crystal & space group & method & remark & highest optical phonon frequency at Γ [cm^-1] \\
\hline
Cs2ScH2Sb2O6F & P-3m1 & ML-r²SCAN & without LO-TO splitting & 3059 \\